Rough figures, taken from calculations and perturbed at random

With approximate HSE06, we obtain for a selenium-vacancy complex in diamond cubic elemental silicon in Fd-3m a binding energy (positive if they attract) (Se_Si(+1) + v_Si(-1) → Se_Si–v_Si(0)) of 2.6 eV.

With approximate HSE06, we obtain for Sc on Hf's site next to Sr on Hf's site in HfO2 in Pca21 a binding energy (positive if they attract) (Sc_Hf(-1) + Sr_Hf(0) → Sc_Hf–Sr_Hf(-1)) of 0.36 eV.